Machine-learning estimates, not calculations

NiAl(110) on LaGaO3(120) (orthorhombic perovskite structure) by surrogate r2SCAN+rVV10 (remark: this method failed a lab check: a work of adhesion's change between two substrates) -> work of separation 0.99 J/m²
PdHg(111)/Sr₂TiO₄(001) interface by surrogate r2SCAN+rVV10 (remark: this method failed a lab check: work of separation) -> work of separation 1.04 J/m²
Ta(111)/Cr₃Si(111) interface by surrogate r2SCAN+rVV10 -> work of separation 5.29 J/m²
Nb(110)/PrHg(110) interface by surrogate r2SCAN+rVV10 -> work of separation 2.54 J/m²
IrO₂(101)/Na₂PtO₂(001) interface by surrogate r2SCAN+rVV10 (remark: this method failed a lab check: work of separation) -> work of separation 1.22 J/m²
Sc₂O₂S(0001)/BaI₂(001) interface by surrogate r2SCAN+rVV10 -> work of separation 0.28 J/m²
Fd-3m MgAl2O4(100) on C2/m Al2O3(100) by surrogate r2SCAN+rVV10 -> work of separation 1.35 J/m²
P42/nmc HgI2(001) on P63/mmc Na3Sb(0001) by surrogate r2SCAN+rVV10 -> work of separation 0.63 J/m²
C2/c Cu6Sn5(100) on Pnma P2O5(100) by surrogate r2SCAN+rVV10 (remark: this method failed a lab check: work of separation) -> work of separation 0.38 J/m²
P6422 TaSi2(0001) on I4/mcm Co2B(101) by surrogate r2SCAN+rVV10 -> work of separation 4.38 J/m²
Pm-3m SrMg(100) on P63/mmc Re(10-10) by surrogate r2SCAN+rVV10 -> work of separation 2.73 J/m²
MoP₂(010)/TiRu(110) interface by surrogate r2SCAN+rVV10 -> work of separation 3.34 J/m²